Estimates for ideal, clean interfaces

* hexagonal YSi2(10-11) grown on cubic Cu3NbSe4(110): ML-estimated r2SCAN+rVV10 (remark: this method failed a lab check: work of separation) ideal work of separation (W_sep) 0.92 J/m^2
* tetragonal V3B2(110) grown on face-centered cubic Au(110): ML-estimated r2SCAN+rVV10 ideal work of separation (W_sep) 4.41 J/m^2
* orthorhombic Sb2Se3(101) grown on cubic Ge(100): ML-estimated r2SCAN+rVV10 ideal work of separation (W_sep) 1.11 J/m^2
* body-centered cubic Ta(110) grown on rhombohedral NaLuS2(0001): ML-estimated r2SCAN+rVV10 (remark: this method failed a lab check: work of separation) ideal work of separation (W_sep) 0.41 J/m^2
* monoclinic CaGa4O7(100) grown on B2 TlCl(110): ML-estimated r2SCAN+rVV10 ideal work of separation (W_sep) 0.71 J/m^2
* L12-ordered CuAu3(100) grown on cubic PbS(100): ML-estimated r2SCAN+rVV10 (remark: this method failed a lab check: work of separation) ideal work of separation (W_sep) 1.21 J/m^2
* rhombohedral PdCoO2(01-15) grown on tetragonal BaS3(001): ML-estimated r2SCAN+rVV10 (remark: this method failed a lab check: work of separation) ideal work of separation (W_sep) 1.36 J/m^2
* orthorhombic TiSi(110) grown on tetragonal InGaAs2(100) [zincblende (110)]: ML-estimated r2SCAN+rVV10 (remark: this method failed a lab check: work of separation) ideal work of separation (W_sep) 1.45 J/m^2